Surrogate-model predictions

With ML-estimated HSE06, we obtain for substitutional S on the O site directly beside N substituting for O in bixbyite In2O3 [Ia-3] a binding energy (positive if they attract) (Fermi level at the host's own trapped hole's level) of -3.99 eV.
With surrogate HSE06, we obtain for a single Nb atom replacing Si as a nearest neighbour of a single Ca atom replacing Si in α-quartz SiO2 a reaction energy gain for Ca_Si(-2) + Nb_Si(0) → Ca_Si–Nb_Si(-2) of 0.42 eV.